Learned estimates of DFT results for real and hypothetical materials (not first-principles results):

formula; space group; system; theory; ionisation energy [eV]
BaRa2TeO6; Fm-3m; (311) surface; ML-r2SCAN; 3.84
monoclinic Sr2FeVO6(11-3) surface; P2_1/c; -; ML-r2SCAN; 5.69
tetragonal ScPO4(112) surface; I4_1/acd; -; ML-r2SCAN+U; 7.92
Na2Zn6O7; P42/mnm; (100) surface; ML-r2SCAN; 5.08
hexagonal ScIn4BiS8I2(0001) surface; P6_3/m; -; ML-r2SCAN+rVV10; 6.49
monoclinic InGa2Al2P5(20-1) surface; C2; -; ML-r2SCAN+rVV10; 5.69
trigonal Ca2AlS3(10-12) surface; P-3m1; -; ML-r2SCAN+rVV10; 3.70
Ga2S3; Cmc21; (310) surface; ML-r2SCAN+D4; 6.59
rhombohedral CuPO3(10-10) surface; R-3; -; ML-r2SCAN; 5.45
monoclinic LaAgSe2(10-1) surface; P2_1/c; -; ML-r2SCAN; 5.13
MnCaSn2O6; Pmmn; (001) surface; ML-r2SCAN; 4.36
GaGeSe3; R-3; (0001) surface; ML-r2SCAN+rVV10; 6.03